Estimates for ideal, clean interfaces

Task: estimate the ML-estimated r2SCAN+rVV10 result for P6/mmm TiB2(0001) on Fm-3m Ag(111).
Answer: ideal work of separation (W_sep) 3.7 J m⁻²

Q: What does ML-estimated r2SCAN+rVV10 give for Fd-3m Bi2Ir2O7(110) with a Pm-3m BaMoO3(110) overlayer?
A: The ideal work of separation (W_sep) is 1.8 J m⁻².

Task: estimate the ML-estimated r2SCAN+rVV10 result for Cmcm ScGe(010) on Pnma Sb2S3(101) (remark: this method failed a lab check: work of separation).
Answer: ideal work of separation (W_sep) 1.4 J m⁻²

Task: estimate the ML-estimated r2SCAN+rVV10 result for I4/mcm Mo5Si3(101) with a P42/mnm MoO2(100) overlayer.
Answer: ideal work of separation (W_sep) 3 J m⁻²

Task: estimate the ML-estimated r2SCAN+rVV10 result for P-4m2 AlGaAs2(100) [zincblende (110)] with a R-3m KHoS2(10-14) overlayer.
Answer: ideal work of separation (W_sep) 0.7 J m⁻²

Q: What does ML-estimated r2SCAN+rVV10 give for Im-3m Ta(110) with a Fm-3m Al(111) overlayer?
A: The ideal work of separation (W_sep) is 3.8 J m⁻².

Task: estimate the ML-estimated r2SCAN+rVV10 result for I4/mcm Ir3Si(110) with a Cmcm ScSi(010) overlayer.
Answer: ideal work of separation (W_sep) 5 J m⁻²

Q: What does ML-estimated r2SCAN+rVV10 give for I4/mmm Gd2BiO2(001) on R-3 CaSnO3(10-14) (remark: this method failed a lab check: work of separation)?
A: The ideal work of separation (W_sep) is 2.8 J m⁻².

Q: What does ML-estimated r2SCAN+rVV10 give for Pnma GeS(100) with a P212121 BeO2H2(001) overlayer?
A: The ideal work of separation (W_sep) is 0.3 J m⁻².

Q: What does ML-estimated r2SCAN+rVV10 give for Pm-3m CuAu3(110) with a Fm-3m TiC(100) overlayer?
A: The ideal work of separation (W_sep) is 2.1 J m⁻².

Q: What does ML-estimated r2SCAN+rVV10 give for a Pd(001) coating on B-terminated AlB2(0001) (aluminium diboride type) (remark: this method has passed no lab check, and failed one on pairs that react)?
A: The separation work is 3.7 J m⁻².

Task: estimate the ML-estimated r2SCAN+rVV10 result for F-43m InAs(110) with a Fm-3m KCl(100) overlayer.
Answer: ideal work of separation (W_sep) 0.2 J m⁻²

Task: estimate the ML-estimated r2SCAN+rVV10 result for Fm-3m Ca(111) with a P63/mmc Sm(0001) overlayer.
Answer: ideal work of separation (W_sep) 1.3 J m⁻²

Q: What does ML-estimated r2SCAN+rVV10 give for Fd-3m MgRh2O4(100) with a Fm-3m SrF2(110) overlayer?
A: The ideal work of separation (W_sep) is 1.1 J m⁻².

Q: What does ML-estimated r2SCAN+rVV10 give for Pm-3m LuPd(111) on R-3m RbHoSe2(10-14) (remark: this method failed a lab check: work of separation)?
A: The ideal work of separation (W_sep) is 1.1 J m⁻².

Q: What does ML-estimated r2SCAN+rVV10 give for Pm-3n Nb3Au(100) on I4/mcm Ir3Si(001)?
A: The ideal work of separation (W_sep) is 5.6 J m⁻².